Formula  Symmetry  System  Functional  Remark  Result
BaTl2Se2  I4/mmm  -  ML-DFT (r2SCAN)  -  energy of formation -1.14 eV/atom
trigonal FeMg2O6  P-31m  -  ML-r2SCAN+rVV10  -  bulk modulus 165 GPa
orthorhombic PbO  Pbcm  substitutional Cl impurity at the O site  ML-hybrid DFT (HSE06)  further charges may be stable  transition level above valence band (+1/0) 3.00 eV
hexagonal Bi2Si3O9  P6_3/m  substitutional P impurity at the Si site, in the growth regime where the defect forms most readily  ML-r2SCAN with HSE06 band edges  further charges may be stable  formation energy with Fermi level in mid gap 0.40 eV
glassy Ge37As25Te28Se10  -  -  an ML model of a learned potential  -  density 5.04 g/cm³
crystalline HfWN2/SiO2  -  -  ML-DFT (r2SCAN)  a learned potential made the glass; this method failed a lab check  effective work function 4.56 eV
glassy 49.7HfO2-39.8ZrO2-10.5La2O3 (mol%)  -  -  ML-r2SCAN+rVV10  a learned potential made the glass  formation energy -3.74 eV/atom
VH2 on CdZnTe2(110)  -  -  ML-r2SCAN with HSE06 band edges  this method failed a lab check  electron barrier 0.48 eV